A fitted model's guesses for real and hypothetical materials.

ML-HSE06 + spin-orbit coupling gives GaAs/GaP on Al0.9375Ga0.0625As(001) (remark: this method failed a lab check) a conduction band discontinuity ΔE_c (positive if higher in GaP) of 0.03 eV.
ML-HSE06 + spin-orbit coupling predicts that the interface of InGaAs (In content 43.75%) with In0.375Al0.25Ga0.375P0.75Sb0.25 on a (001) InP substrate (remark: this method failed a lab check) has a conduction band discontinuity ΔE_c (positive if higher in In0.375Al0.25Ga0.375P0.75Sb0.25) of 0.71 eV.
ML-HSE06 + spin-orbit coupling gives the interface of In0.4375Ga0.5625P0.3125Sb0.6875 with In0.5Al0.5As0.75Sb0.25 on a (001) InP substrate (remark: this method failed a lab check) a conduction band discontinuity ΔE_c (positive if higher in In0.5Al0.5As0.75Sb0.25) of 0.01 eV.
ML-HSE06 + spin-orbit coupling gives the interface of InP with InAlAs (In content 50%) on a (001) In0.375Ga0.625As substrate (remark: this method failed a lab check) a conduction band discontinuity ΔE_c (positive if higher in In0.5Al0.5As) of 0.25 eV.
ML-HSE06 + spin-orbit coupling gives the interface of GaSb with AlAsP (P content 68.75%) on a (110) GaAs substrate (remark: this method failed a lab check) a conduction band discontinuity ΔE_c (positive if higher in AlAs0.3125P0.6875) of 0.03 eV.
ML-HSE06 + spin-orbit coupling gives the interface of InP with Al0.9375Ga0.0625As0.625Sb0.375 on a (001) In0.125Ga0.875As substrate (remark: this method failed a lab check) a conduction band discontinuity ΔE_c (positive if higher in Al0.9375Ga0.0625As0.625Sb0.375) of 0.39 eV.
ML-HSE06 + spin-orbit coupling predicts that the interface of ZnMgS (Zn content 18.75%) with Zn0.125Cd0.5Mg0.375S on a (001) InP substrate (remark: this method failed a lab check) has a conduction band discontinuity ΔE_c (positive if higher in Zn0.125Cd0.5Mg0.375S) of -0.74 eV.
ML-HSE06 + spin-orbit coupling predicts that the interface of AlGaAs (Al content 12.5%) with AlGaP (Al content 12.5%) on a (001) GaAs substrate (remark: this method failed a lab check) has a conduction band discontinuity ΔE_c (positive if higher in Al0.125Ga0.875P) of -0.07 eV.
ML-HSE06 + spin-orbit coupling predicts that the interface of ZnCdSe (Zn content 31.25%) with HgCdSe (Hg content 31.25%) on a (001) MgS substrate (remark: this method failed a lab check) has a conduction band discontinuity ΔE_c (positive if higher in Hg0.3125Cd0.6875Se) of -0.59 eV.
ML-HSE06 + spin-orbit coupling gives the interface of InAsP (P content 43.75%) with InAlAs (In content 87.5%) on a (001) InAs0.5P0.5 substrate (remark: this method failed a lab check) a conduction band discontinuity ΔE_c (positive if higher in In0.875Al0.125As) of -0.04 eV.
ML-HSE06 + spin-orbit coupling gives the interface of InAlAs (In content 56.25%) with Zn0.1875Mg0.8125Se0.75Te0.25 on a (001) ZnTe substrate (remark: this method failed a lab check) a conduction band discontinuity ΔE_c (positive if higher in Zn0.1875Mg0.8125Se0.75Te0.25) of 0.65 eV.
ML-HSE06 + spin-orbit coupling gives In0.125Al0.5625Ga0.3125N/Mg0.0625Zn0.9375O on AlN(10−10) (remark: this method failed a lab check) a conduction band discontinuity ΔE_c (positive if higher in Mg0.0625Zn0.9375O) of -0.51 eV.
ML-HSE06 + spin-orbit coupling predicts that In0.1875Ga0.8125As/Zn0.875Mg0.125Se on GaAs(110) (remark: this method failed a lab check) has a conduction band discontinuity ΔE_c (positive if higher in Zn0.875Mg0.125Se) of 0.24 eV.
ML-HSE06 + spin-orbit coupling predicts that GaAs/GaP on Ge(110) (remark: this method failed a lab check) has a conduction band discontinuity ΔE_c (positive if higher in GaP) of 0.12 eV.
ML-HSE06 + spin-orbit coupling gives the interface of GaAs with GaSb on a (001) GaAs substrate (remark: this method failed a lab check) a conduction band discontinuity ΔE_c (positive if higher in GaSb) of 0.19 eV.
ML-HSE06 + spin-orbit coupling predicts that the interface of In0.3125Ga0.6875As0.75Sb0.25 with AlAsSb (Sb content 43.75%) on a (001) GaSb substrate (remark: this method failed a lab check) has a conduction band discontinuity ΔE_c (positive if higher in AlAs0.5625Sb0.4375) of 0.82 eV.
ML-HSE06 + spin-orbit coupling gives InAs0.5P0.5/In0.0625Ga0.9375As0.625Sb0.375 on In0.25Al0.75As(001) (remark: this method failed a lab check) a conduction band discontinuity ΔE_c (positive if higher in In0.0625Ga0.9375As0.625Sb0.375) of 0.34 eV.
ML-HSE06 + spin-orbit coupling gives the interface of In0.25Ga0.75As0.0625Sb0.9375 with GaAs on a (001) GaP substrate (remark: this method failed a lab check) a conduction band discontinuity ΔE_c (positive if higher in GaAs) of 0.40 eV.
ML-HSE06 + spin-orbit coupling gives the interface of In0.6875Ga0.3125As0.8125Sb0.1875 with InPSb (Sb content 50%) on a (110) GaSb substrate (remark: this method failed a lab check) a conduction band discontinuity ΔE_c (positive if higher in InP0.5Sb0.5) of 0.53 eV.
ML-HSE06 + spin-orbit coupling gives In0.125Al0.5Ga0.375Sb/AlSb on GaSb(001) (remark: this method failed a lab check) a conduction band discontinuity ΔE_c (positive if higher in AlSb) of 0.04 eV.
ML-HSE06 + spin-orbit coupling gives the interface of AlAsP (P content 6.25%) with MgS0.25Se0.5625Te0.1875 on a (110) Cd0.9375Mg0.0625S substrate (remark: this method failed a lab check) a conduction band discontinuity ΔE_c (positive if higher in MgS0.25Se0.5625Te0.1875) of 0.12 eV.
ML-HSE06 + spin-orbit coupling gives the interface of GaAsP (P content 62.5%) with MgS on a (001) InP substrate (remark: this method failed a lab check) a conduction band discontinuity ΔE_c (positive if higher in MgS) of 0.68 eV.
ML-HSE06 + spin-orbit coupling predicts that the interface of ZnCdSe (Zn content 25%) with GaSb on a (110) ZnTe substrate (remark: this method failed a lab check) has a conduction band discontinuity ΔE_c (positive if higher in GaSb) of 0.69 eV.
ML-HSE06 + spin-orbit coupling predicts that the interface of InAlAs (In content 68.75%) with GaAsSb (Sb content 68.75%) on a (110) GaAs substrate (remark: this method failed a lab check) has a conduction band discontinuity ΔE_c (positive if higher in GaAs0.3125Sb0.6875) of 0.24 eV.
ML-HSE06 + spin-orbit coupling predicts that the interface of InGaAs (In content 62.5%) with MgSe on a (001) InP substrate (remark: this method failed a lab check) has a conduction band discontinuity ΔE_c (positive if higher in MgSe) of 1.12 eV.
ML-HSE06 + spin-orbit coupling gives the interface of InGaAs (In content 68.75%) with In0.1875Al0.8125As0.4375Sb0.5625 on a (001) In0.5Ga0.5As substrate (remark: this method failed a lab check) a conduction band discontinuity ΔE_c (positive if higher in In0.1875Al0.8125As0.4375Sb0.5625) of 1.02 eV.
ML-HSE06 + spin-orbit coupling gives the interface of InGaAs (In content 6.25%) with In0.1875Ga0.8125As0.3125P0.6875 on a (001) AlAs substrate (remark: this method failed a lab check) a conduction band discontinuity ΔE_c (positive if higher in In0.1875Ga0.8125As0.3125P0.6875) of 0.29 eV.
ML-HSE06 + spin-orbit coupling predicts that the interface of In0.375Ga0.625As0.125Sb0.875 with Cd0.625Mg0.375Se0.9375Te0.0625 on a (110) GaSb substrate (remark: this method failed a lab check) has a conduction band discontinuity ΔE_c (positive if higher in Cd0.625Mg0.375Se0.9375Te0.0625) of -0.11 eV.
ML-HSE06 + spin-orbit coupling gives the interface of Al0.875Ga0.125As0.1875P0.8125 with ZnCdS (Zn content 56.25%) on a (001) AlAs0.9375P0.0625 substrate (remark: this method failed a lab check) a conduction band discontinuity ΔE_c (positive if higher in Zn0.5625Cd0.4375S) of -0.14 eV.
ML-HSE06 + spin-orbit coupling predicts that the interface of GaAsSb (Sb content 62.5%) with InGaAs (In content 37.5%) on a (001) InP substrate (remark: this method failed a lab check) has a conduction band discontinuity ΔE_c (positive if higher in In0.375Ga0.625As) of -0.51 eV.
ML-HSE06 + spin-orbit coupling predicts that GaSb/MgSe0.9375Te0.0625 on GaSb(110) (remark: this method failed a lab check) has a conduction band discontinuity ΔE_c (positive if higher in MgSe0.9375Te0.0625) of 0.15 eV.
ML-HSE06 + spin-orbit coupling predicts that the interface of InGaP (In content 75%) with Al0.1875Ga0.8125As0.125Sb0.875 on a (001) AlAs substrate (remark: this method failed a lab check) has a conduction band discontinuity ΔE_c (positive if higher in Al0.1875Ga0.8125As0.125Sb0.875) of 0.26 eV.